ML-DD-r²SCANH with spin-orbit coupling predicts that Bi1 O6 V1 Zn2 (space group #2) has a predicted band gap of 4.7 eV.